Approximate values from a learned model for known or invented materials (not first-principles results)

Compound; Functional; Interfacial energy γ [J/m²]
ScSn2/CdS (0001); ML-r2SCAN; -1.02
Ti3SiC2/InGaAs2 (001); ML-r2SCAN; -0.86
TiNi2Ga/3C-SiC (100); ML-r2SCAN; 1.47
ScRh3/CdTe (110); ML-r2SCAN; 0.35